Machine-learning estimates, not calculations

formula  method  remark  separation work [J m⁻²]
I-4 Ti3Ge(110) on P4/mmm K2PdCl4(100)  surrogate r2SCAN+rVV10  this method failed a lab check: work of separation  1.3
Cmcm NiB(010) on Pm-3m VTc(111)  surrogate r2SCAN+rVV10  -  4.4
P-3m1 PtSe2(0001) on P42/mnm MoO2(101)  surrogate r2SCAN+rVV10  -  0.7
Pnma BaBr2(001) on Cmc2_1 Zn2PN3(100)  surrogate r2SCAN+rVV10  -  0.5
Fd-3m LaRu2(100) on Fd-3m Si(100)  surrogate r2SCAN+rVV10  this method failed a lab check: work of separation  3.5
P213 PdGa(110) on I-42d CuBS2(101)  surrogate r2SCAN+rVV10  this method failed a lab check: work of separation  1.5
P63mc CdSe(10-10) on Fm-3m Cs2PtCl6(100)  surrogate r2SCAN+rVV10  -  0.2
Pa-3 MgSe2(110) on P213 FeSi(110)  surrogate r2SCAN+rVV10  -  1.8
P6_3/mmc Ta2GaC(0001) on Pm-3m HoTl(110)  surrogate r2SCAN+rVV10  -  3.3
P4/mmm CuAu(101) on Fm-3m Th(111)  surrogate r2SCAN+rVV10  -  3
Pa-3 MgSe2(110) on Pm-3m Sr3BiN(110)  surrogate r2SCAN+rVV10  -  1.4
P-3m1 Sm2O2S(0001) on P3121 BaZnO2(0001)  surrogate r2SCAN+rVV10  -  1.1